According to ML-r2SCAN+rVV10 with HSE06 band edges, FeS$_2$ (100) [Pa$\bar{3}$] contacted by Ta$_2$Te$_3$ (20$\bar{1}$) [C2/m] (remark: this method failed a lab check) has an E$_c$ − E$_F$ at the interface of 0.64 eV. According to ML-r2SCAN+rVV10 with HSE06 band edges, AlGaN$_2$ (100) [Pmc2$_1$] [wurtzite (11-20)] contacted by Ag (110) [Fm$\bar{3}$m] (remark: this method failed a lab check) has an E$_c$ − E$_F$ at the interface of 1.99 eV. According to ML-r2SCAN+rVV10 with HSE06 band edges, ZnAl$_2$O$_4$ (100) [Fd$\bar{3}$m] contacted by VN (100) [Fm$\bar{3}$m] (remark: this method failed a lab check) has an E$_c$ − E$_F$ at the interface of 2.20 eV. According to ML-r2SCAN+rVV10 with HSE06 band edges, KPrS$_2$ (0001) [R$\bar{3}$m] contacted by Ti$_2$AlN (0001) [P6$_3$/mmc] (remark: this method failed a lab check; 4f levels left out) has an E$_c$ − E$_F$ at the interface of 2.86 eV. At the ML-r2SCAN+rVV10 with HSE06 band edges level, RbSmSe$_2$ (10$\bar{1}$4) [R$\bar{3}$m] contacted by Ag (111) [Fm$\bar{3}$m], coincidence cell 2 (remark: this method failed a lab check; 4f levels left out) shows an E$_c$ − E$_F$ at the interface of 0.69 eV. At the ML-r2SCAN+rVV10 with HSE06 band edges level, Ga$_4$GeO$_8$ (20$\bar{1}$) [C2/m] contacted by NbSb$_2$ (001) [C2/m] (remark: this method failed a lab check) shows an E$_c$ − E$_F$ at the interface of 0.24 eV. At the ML-r2SCAN+rVV10 with HSE06 band edges level, ZrGeO$_4$ (001) [I4$_1$/a] contacted by Ti (10$\bar{1}$1) [P6$_3$/mmc] (remark: this method failed a lab check) shows an E$_c$ − E$_F$ at the interface of 1.03 eV. According to ML-r2SCAN+rVV10 with HSE06 band edges, AlN (10$\bar{1}$0) [P6$_3$mc] contacted by LaCu$_2$ (10$\bar{1}$1) [P6/mmm], coincidence cell 2 (remark: this method failed a lab check) has an E$_c$ − E$_F$ at the interface of 2.70 eV. At the ML-r2SCAN+rVV10 with HSE06 band edges level, GdGaO$_3$ (110) [Pnma] contacted by MoO$_2$ (100) [P4$_2$/mnm] (remark: this method failed a lab check; 4f levels left out) shows an E$_c$ − E$_F$ at the interface of 2.59 eV. At the ML-r2SCAN+rVV10 with HSE06 band edges level, YF$_3$ (110) [Pm$\bar{3}$m] contacted by Mo$_2$GaC (0001) [P6$_3$/mmc] (remark: this method failed a lab check) shows an E$_c$ − E$_F$ at the interface of 2.80 eV. According to ML-r2SCAN+rVV10 with HSE06 band edges, SrTe (100) [Fm$\bar{3}$m] contacted by TiH$_2$ (101) [I4/mmm] (remark: this method failed a lab check) has an E$_c$ − E$_F$ at the interface of 0.68 eV. According to ML-r2SCAN+rVV10 with HSE06 band edges, ZnSnSb$_2$ (100) [I$\bar{4}$2d] contacted by Ba$_3$SnO (110) [Pm$\bar{3}$m], coincidence cell 2 (remark: this method failed a lab check) has an E$_c$ − E$_F$ at the interface of 0.22 eV. At the ML-r2SCAN+rVV10 with HSE06 band edges level, I41md NbP(101) on C2/m Al2O3(100) (remark: this method failed a lab check) shows an E$_c$ − E$_F$ at the interface of 2.68 eV. According to ML-r2SCAN+rVV10 with HSE06 band edges, Li$_2$CN$_2$ (101) [I4/mmm] contacted by PdSi (111) [Pnma] (remark: this method failed a lab check) has an E$_c$ − E$_F$ at the interface of 2.49 eV. According to ML-r2SCAN+rVV10 with HSE06 band edges, Im-3m K(100) on I4/mmm Sm2O2Te(103) (remark: this method failed a lab check; 4f levels left out) has an E$_c$ − E$_F$ at the interface of 0.12 eV. According to ML-r2SCAN+rVV10 with HSE06 band edges, P213 CoSi(100) on Fm-3m ZrO2(111) (remark: this method failed a lab check) has an E$_c$ − E$_F$ at the interface of 1.34 eV. At the ML-r2SCAN+rVV10 with HSE06 band edges level, Pm-3m Pd3Sn(110) on P63/mmc MoTe2(0001), fit 2 (remark: this method failed a lab check) shows an E$_c$ − E$_F$ at the interface of 0.44 eV. At the ML-r2SCAN+rVV10 with HSE06 band edges level, RbO (011) [Immm] contacted by Ag (110) [Fm$\bar{3}$m] (remark: this method failed a lab check) shows an E$_c$ − E$_F$ at the interface of 2.67 eV. At the ML-r2SCAN+rVV10 with HSE06 band edges level, GeSe (001) [Pnma] contacted by Ti$_2$AlN (0001) [P6$_3$/mmc] (remark: this method failed a lab check) shows an E$_c$ − E$_F$ at the interface of 0.74 eV. At the ML-r2SCAN+rVV10 with HSE06 band edges level, BaSiO$_3$ (001) [P2$_1$2$_1$2$_1$] contacted by Ni$_2$Si (101) [Pnma] (remark: this method failed a lab check) shows an E$_c$ − E$_F$ at the interface of 2.19 eV. At the ML-r2SCAN+rVV10 with HSE06 band edges level, Cu$_2$CdSiTe$_4$ (110) [I$\bar{4}$2m] contacted by Sn (110) [I4$_1$/amd] (remark: this method failed a lab check) shows an E$_c$ − E$_F$ at the interface of 0.65 eV. According to ML-r2SCAN+rVV10 with HSE06 band edges, GaAs (110) [F$\bar{4}$3m] contacted by LaS (100) [Fm$\bar{3}$m] (remark: this method failed a lab check) has an E$_c$ − E$_F$ at the interface of 0.82 eV. According to ML-r2SCAN+rVV10 with HSE06 band edges, ThOTe (001) [P4/nmm] contacted by MoSi$_2$ (001) [I4/mmm] (remark: this method failed a lab check) has an E$_c$ − E$_F$ at the interface of -0.18 eV. According to ML-r2SCAN+rVV10 with HSE06 band edges, SnS (100) [Pnma] contacted by TiN (100) [Fm$\bar{3}$m] (remark: this method failed a lab check) has an E$_c$ − E$_F$ at the interface of -0.13 eV.